To the reader: each result here is what a machine-learned model estimates the named functional would give, not a calculation or measurement. Some random noise has been added.

Question: For a single Mn atom replacing In immediately neighbouring a single Sb atom replacing In in In2O3, what is the binding energy (energy released when two neutral defects form a neutral pair) in surrogate HSE06? Answer: -0.53 eV.
If you need the neutral-pair binding energy (positive when the pair is more stable than its separate neutral parts) for a complex of a vacant Zn site and Cl at an interstitial site at nearest-neighbour separation in zinc-blende ZnTe, surrogate HSE06 gives 1.9 eV.
Density functional theory with surrogate r2SCAN puts the segregation energy (best interface site versus semiconductor bulk, negative values favour pile-up) for substitutional B on the Si site placed at the NiGe-on-Si(001) interface (remark: an idealized interface) at -0.57 eV.
In the surrogate HSE06 description of one Li atom in place of a host Si atom and vanadium substituting for Si side by side in silicon, the binding energy (energy released when two neutral defects form a neutral pair) is about 3.4 eV.
Modelling the complex formed when a single Mn interstitial joins the Mg4V cluster in germanium with surrogate HSE06, one finds that the interstitial detachment energy (cost of moving the added interstitial far from the cluster, all species neutral) is 2.0 eV.
Evaluating the dopant segregation energy (positive if the dopant prefers the semiconductor interior to every interface site) for YGe (CrB type) on SiGe(001) with P on a host lattice site at the interface (remark: an idealized interface) with surrogate r2SCAN gives -2.2 eV.
Surrogate r2SCAN | an interface holding 7.9e14 Cl atoms per square centimetre between Ta(110) and fluorite-type CaF2(111) (remark: not checked against measurements) | relaxed separation work | about 0.03 J/m²
For the nearest-neighbour configuration of the F interstitial and Be substituting for Si in SiGe, the neutral complex binding energy expected from surrogate HSE06 is 1.7 eV.
Our surrogate r2SCAN estimate of the relaxed separation work (lower of the values for leaving the impurity on the film or on the substrate) for Rh(111) in contact with LiGaO2(010) (β-NaFeO2 structure) across an interface containing B at an areal density of 5.0 nm^-2 (remark: not checked against measurements) is 2.9 J/m².
Evaluating the film-substrate work of separation (including relaxation, with the impurity remaining on the surface where it is more stable) for a layer of Sb(0001) on a substrate of Nb-ended NbB2(0001) (aluminium diboride structure) with N at 9.2 atoms per nm² sandwiched between them (remark: this method has passed no lab check, and failed one on pairs that react) with surrogate r2SCAN+rVV10 gives about 0.5 J/m².
Q: What is the surrogate HSE06 pair dissociation energy (energy needed to split the neutral pair into isolated neutral defects) for substitutional Cd on the Si site directly beside the W interstitial in silicon? A: 2.08 eV.
Applied to substitutional Y on the Zn site paired with substitutional Sc on the Zn site at nearest-neighbour distance in zinc-blende ZnSe, surrogate HSE06 gives the pair binding strength (energy by which the neutral pair lies below its separate neutral constituents) as about 0.9 eV.
Property: interfacial dopant segregation energy; system: an interstitial N atom at the buried interface of ErSb-covered Si(110) (remark: an idealized interface); surrogate r2SCAN value: -2.39 eV.
Our surrogate r2SCAN estimate of the dopant segregation energy (positive if the dopant prefers the semiconductor interior to every interface site) for the Na interstitial at the interface between ScGa2 (relaxed from COD 1523235) and Si(001) (remark: an idealized interface) is -0.6 eV.
For the defect-pair binding energy of the Au_i defect directly beside Li occupying one Si site in SiGe, ordered as zinc blende (the real alloy is random) (remark: all defects neutral), surrogate HSE06 yields 3.23 eV.
Applied to a single Hf interstitial at the Ge(110) face beneath a layer of ScCu (relaxed from COD 1523972) (remark: an idealized interface), surrogate r2SCAN gives the segregation energy (negative when the best interface site is more stable than a site inside the semiconductor) as about -3.2 eV.
For the Cu(111)/TaSi2(0001) (C40 structure) interface after the addition of C at a dose of 3.8e14 cm^-2 (remark: not checked against measurements), we find the surrogate r2SCAN separation energy per unit area (after relaxation, impurity kept on the side that minimizes the energy) to be 2.49 J/m².
Checked the surrogate HSE06 neutral-state binding energy for a pair of adjacent defects in 4H-SiC comprising substitutional vanadium on the Si site and the Zr_Si substitutional defect and got 0.4 eV.
